Estimated by a model fitted to DFT

Formula & Case & Functional & Binding energy evaluated at the valence band's top [eV] \\
\hline
germanium & extra, interstitial oxygen atom next to an oxygen atom at an interstitial site & ML-predicted HSE06 & 0.6 \\